These calculated values have been blurred a little, so none is exact.

According to approximate r2SCAN+rVV10 with HSE06 band edges, the n-type Schottky barrier height for the CsCl-type SmRh(110)/cubic Ca3BiN(110) interface (remark: this method failed a lab check: a barrier's change between two metals on one substrate; 4f levels left out) equals about 1.3 eV.
Estimated n-type Schottky barrier height for ML arsenene/Ni(110) (remark: the sheet didn't stay whole; this method failed a lab check: a barrier's change between two contacts, against spectra) (approximate r2SCAN+rVV10 with HSE06 band edges): 1.45 eV.
At the approximate r2SCAN+rVV10 with HSE06 band edges level, the n-type Schottky barrier height for the tetragonal TiH2(112)/monoclinic Ga2O3(100) interface (remark: this method failed a lab check: a barrier's change between two metals on one substrate) is about -0.27 eV.
Here the n-type Schottky barrier height for the α-MoB(001)/half-Heusler NdPdBi(100) interface (remark: this method failed a lab check: a barrier's change between two metals on one substrate; 4f levels left out) is given by approximate r2SCAN+rVV10 with HSE06 band edges as 0.5 eV.
The approximate r2SCAN with HSE06 band edges number for the n-type Schottky barrier height of a Sc5Si3/Si(110) stack, with P segregated at the interface (remark: this method failed its lab check) is -0.04 eV.
System: the fcc Ag(111)/tetragonal Ba3SiO5(112) interface (remark: this method failed a lab check: a barrier's change between two metals on one substrate); functional: approximate r2SCAN+rVV10 with HSE06 band edges; n-type Schottky barrier height: about 4.30 eV.
